The numbers that follow are not calculations or measurements: all are machine-learned estimates of what the specified method would give. Some random noise has been added.

The energy of segregation (dopant at the optimal interface site minus dopant in the semiconductor) obtained with estimated r2SCAN for an extra Cu atom between lattice sites at the interface of Si(110) with an overlayer of HfZn2 (remark: an idealized interface) is -1.97 eV.
The estimated HSE06 result for the pair binding strength (energy by which the neutral pair lies below its separate neutral constituents) of a complex of the Ru-on-Si substitution and an interstitial Pd atom at nearest-neighbour separation in orthorhombic Si2N2O is 4.6 eV.
When the nearest-neighbour pair of Na occupying one Zn site and the Pt interstitial in ZnO is treated with estimated HSE06, the pair dissociation energy (energy needed to split the neutral pair into isolated neutral defects) is 2.6 eV.
The estimated HSE06 value of the complex binding energy (sum of the two neutral formation energies minus that of the neutral pair) for a defect pair in bulk 2H-WSe2 with Hf on the W sublattice next to a single Cl atom replacing Se is 1.5 eV.
Question: For the first-neighbour pair formed by a single Cu atom replacing Ge and one Ta atom in place of a host Si atom in SiGe, ordered as zinc blende (the real alloy is random), what is the neutral-pair binding energy (positive when the pair is more stable than its separate neutral parts) in estimated HSE06? Answer: 2.03 eV.
We consider the Co_i defect as a nearest neighbour of substitutional Si on the Ti site in TiO2 (P42/mnm), for which the estimated HSE06 neutral-state binding energy is about 0.6 eV.
Estimated r2SCAN work of separation (relaxed, with the impurity staying on whichever surface gives the lower energy) for Ir(001) deposited over Ti at 12.3 atoms per nm² on B-type pentoxide-type Ta2O5(110) (remark: not checked against measurements): 2.60 J/m2.
With estimated r2SCAN, the segregation energy for the Zr interstitial at the interface of Si(110) with an overlayer of ZrVSi (relaxed from COD 9008332) (remark: an idealized interface) is -2.22 eV.
With exchange and correlation described by estimated HSE06, the interstitial-to-cluster binding energy for a dopant-vacancy complex of composition Ga4V in silicon after capturing interstitial Pd (remark: all defects neutral) is 2.8 eV.
The entry for the N_Si substitutional defect at the interface of ScPt (relaxed from COD 1523662) on Si(111) (remark: an idealized interface) records the estimated r2SCAN energy of segregation (dopant at the optimal interface site minus dopant in the semiconductor) as -0.93 eV.
We consider a defect pair in monolayer MoS2 with As at a site normally held by Mo next to one As atom in place of a host Mo atom (remark: all defects neutral), for which the estimated HSE06 binding energy is 0.9 eV.
Applied to an overlayer of Os(0001) on C-ended tungsten carbide-type WC(0001) with 11.4 atoms of B per square nanometre at the buried interface (remark: not checked against measurements), estimated r2SCAN gives the work of separation as about 2.8 J/m2.
